Formula & Space group & Functional & E$_f$ [eV/atom] \\
\hline
Pd9Nb2Sb & P4/mmm & ML-r2SCAN & -0.36 \\